Calculated results with some random noise added

approximate HSE06 run on wurtzite GaN [P63mc], F_N-F_N pair finished: defect-pair binding energy for F_N(0) + F_N(+2) → F_N–F_N(+2) = 0.63 eV